Provenance: each value below was estimated by a machine-learned model emulating the named method, and none was calculated or measured. Some random noise has been added.

Next is the complex formed when one Hf atom in an interstitial position joins the MgV cluster in diamond cubic Si (Fd-3m), where surrogate HSE06 hybrid DFT puts the sequential binding energy (energy with which the preformed neutral cluster holds one further neutral interstitial) at 2.7 eV.
Next is the vacancy–C complex (V_{Ge}–C_{O}) in rutile germanium oxide, where surrogate HSE06 hybrid DFT puts the binding energy (positive if they attract) (between neutral defects) at about 5.5 eV.
System: an As-on-O substitution paired with a Co interstitial defect in ceria (CeO2); functional: surrogate HSE06 hybrid DFT; binding energy (positive if they attract) (between neutral defects): 2.0 eV.
If surrogate HSE06 hybrid DFT is used for a Zn–Al defect pair (Znᵢ–Al_Zn) in wurtzite zinc monoxide, the resulting Eb (positive means attraction) for neutral defects is -0.1 eV.
System: Si on La's site next to interstitial Ti in rhombohedral LaAlO3 (R-3c); functional: surrogate HSE06 hybrid DFT; Eb for neutral pair from neutral constituents (positive means attraction): about 5.4 eV.
For the Cu_Ti-Cl_O associate in rutile TiO2, surrogate HSE06 hybrid DFT gives the binding energy E_b for neutral pair from neutral constituents (positive if bound) as 3.54 eV.
In the case of a nearest-neighbor Sᵢ–As_Ge pair in diamond-cubic germanium (Fd-3m), the binding energy (positive if they attract) (between neutral defects) from surrogate HSE06 hybrid DFT is 0.4 eV.
Checked the surrogate r2SCAN meta-GGA work of adhesion (energy per area to part the interface into relaxed surfaces, leaving the impurity where the energy is lower) for Pb (001)/rock salt-type TaN (110) with B at an areal density of 11.9 nm^-2 between film and substrate (remark: not checked against measurements) and got 0.8 J/m^2.
The table lists the surrogate r2SCAN meta-GGA solute segregation energy (energy with the dopant at its preferred interface site less that with it in the semiconductor) for the Au_i defect placed at the V3Ge (relaxed from COD 1538974)-on-Si (100) interface (remark: an idealized interface) as -3.25 eV.
For the segregation energy (energy change on moving the dopant from inside the semiconductor to its most stable interface site) of a single Ag interstitial located at the Si (100)/HfB2 boundary (remark: an idealized interface), surrogate r2SCAN meta-GGA yields about -1.5 eV.
The interfacial work of separation (both surfaces relaxed, impurity retained by the one that binds it more strongly) that surrogate r²SCAN+rVV10 assigns to a film of Cu (111) on corundum-type In2O3 (0001) with 1.0e15 Si atoms per square centimetre at the interface (remark: this method failed a lab check: a work of adhesion's change between two substrates) is 2.2 J/m^2.
In this work, the association energy (isolated defects minus complex) for neutral pair from neutral constituents for a pair made of an interstitial vanadium atom and an interstitial Nb atom in zincblende SiGe (ordered alloy structure) at the surrogate HSE06 hybrid DFT level is 1.2 eV.
At the surrogate HSE06 hybrid DFT level, the Eb for neutral pair from neutral constituents (energy released on pairing) for the complex formed by F in an interstitial position and vanadium in an interstitial position in baddeleyite (O2Zr) is 4.0 eV.
